crystal & space group & method & interband contribution to ε2 at 2 eV \\
\hline
ZnCu3Ba2As4 & P-4m2, #115 & ML-r2SCAN & 8 \\